{"formula": "largely disordered Zr3Zn on amorphous ZrO2 with 4.5 O/nm² between them", "xc": "ML-DFT-r2SCAN", "remark": "a learned potential made the glass; this method failed a lab check", "effective work function [eV]": 3.58}
{"formula": "crystalline VWC2 on amorphous HfO2", "xc": "ML-DFT-r2SCAN", "remark": "a learned potential made the glass; this method failed a lab check", "effective work function [eV]": 4.39}